Estimated by a model fitted to DFT

α-Al2O3 (space group R-3c, no. 167), Mn_{Al}–B_{Al} center by estimated HSE06 (remark: shallow levels aren't counted) → (-4/-3) charge transition level above the VBM 8.01 eV
h-BN (space group P63/mmc), Na on B's site next to interstitial N by ML-HSE06 (remark: shallow levels aren't counted) → (-2/-1) charge transition level above the VBM 4.19 eV
monoclinic ZrO2, Zr_{O}–Ti_{Zr} center by ML-estimated HSE06 (remark: shallow levels aren't counted) → acceptor ionization energy (-1/0) 4.14 eV
beta-Ga2O3 (space group C2/m, no. 12), Cl_{i}–C_{Ga} center by estimated HSE06 (remark: shallow levels aren't counted) → (+2/+3) charge transition level above the VBM 0.26 eV
wurtzite AlN (space group P6_3mc, no. 186), Li_{i}–As_{N} center by surrogate HSE06 (remark: shallow levels aren't counted) → (+2/+3) charge transition level above the VBM 0.27 eV
ordered Hf0.5Zr0.5O2 (space group Pc, no. 7), Mg_{Hf}–In_{Hf} center, alloy in an ordered configuration by surrogate HSE06 (remark: shallow levels aren't counted) → acceptor ionization energy (-1/0) 0.97 eV
baddeleyite-type HfO2, O_{i}–Ba_{Hf} center by ML-estimated HSE06 (remark: shallow levels aren't counted) → (0/+1) charge transition level above the VBM 0.84 eV
4H-SiC (space group P6_3mc, no. 186), Re_{Si}–Be_{Si} center by surrogate HSE06 (remark: shallow levels aren't counted) → (-2/-1) charge transition level above the VBM 2.75 eV